Machine-learning estimates, not calculations

Within ML-estimated r²SCAN+rVV10, Fd-3m LuIr2(111) on P63/mmc C(0001) is found to have a work of interfacial separation of 0.94 J/m^2.

Within ML-estimated r²SCAN+rVV10, tetragonal ZnF$_2$ (101) on an orthorhombic NdRhO$_3$ (011) substrate is found to have a work of interfacial separation of 1.62 J/m^2.

cubic Ti$_3$InN (110) on a cubic Ta (100) substrate was studied in ML-estimated r²SCAN+rVV10, where its work of interfacial separation equals 4.47 J/m^2.

Within ML-estimated r²SCAN+rVV10, cubic KI (110) on an orthorhombic LaLuO$_3$ (100) substrate is found to have a work of interfacial separation of 0.46 J/m^2.

Within ML-estimated r²SCAN+rVV10, R-3m Pt3Te4(0001) on Pnma SrGd2O4(100) (remark: this method failed a lab check: work of separation) is found to have a work of interfacial separation of 0.44 J/m^2.

P4/mmm FePt(101) on Pm-3m PaIr3(110) was studied in ML-estimated r²SCAN+rVV10, where its work of interfacial separation equals 3.95 J/m^2.

Ga (010) bonded to B-ended ScB$_2$ (11$\bar{2}$1) (aluminium diboride structure) was studied in ML-estimated r²SCAN+rVV10 (remark: this method has passed no lab check, and failed one on pairs that react), where its work of separation (WoS) equals 2.5 J/m^2.

rhombohedral Bi$_4$Se$_3$ (0001) on a tetragonal Zr$_5$Te$_4$ (100) substrate was studied in ML-estimated r²SCAN+rVV10, where its work of interfacial separation equals 0.49 J/m^2.

Within ML-estimated r²SCAN+rVV10, cubic Cs$_2$SnCl$_6$ (100) on a tetragonal CdSnAs$_2$ (110) substrate is found to have a work of interfacial separation of 0.19 J/m^2.

Within ML-estimated r²SCAN+rVV10, cubic CdF$_2$ (110) on a rhombohedral LaAlO$_3$ (10$\bar{1}$4) substrate is found to have a work of interfacial separation of 1.77 J/m^2.

orthorhombic NiSb$_2$ (010) on a W (100) [Pm$\bar{3}$n] substrate was studied in ML-estimated r²SCAN+rVV10, where its work of interfacial separation equals 3.15 J/m^2.

Within ML-estimated r²SCAN+rVV10, Cd (0001) bonded to YOF (0001) (rhombohedral oxyfluoride structure) (remark: this method failed a lab check: a work of adhesion's change between two substrates) is found to have a work of separation (WoS) of 0.38 J/m^2.

Within ML-estimated r²SCAN+rVV10, the Fm-3m thallium hexachloroplatinate (100)/I-4 boron arsenate (100) interface is found to have a work of interfacial separation of 0.2 J/m^2.

cubic MgPd (111) on a cubic BN (110) substrate was studied in ML-estimated r²SCAN+rVV10 (remark: this method failed a lab check: work of separation), where its work of interfacial separation equals 1.52 J/m^2.

cubic Nb$_3$Au (111) on a rhombohedral HgIn (10$\bar{1}$4) substrate was studied in ML-estimated r²SCAN+rVV10, where its work of interfacial separation equals 2.65 J/m^2.

Within ML-estimated r²SCAN+rVV10, cubic KH (100) on a cubic LiCl (100) substrate is found to have a work of interfacial separation of 0.23 J/m^2.